Surrogate-model predictions for real and hypothetical materials:

With ML-r2SCAN with HSE06 band edges, we obtain for the YAu/F-terminated diamond(110) metal-semiconductor junction (remark: this method failed a lab check) an electron barrier of 0.68 eV.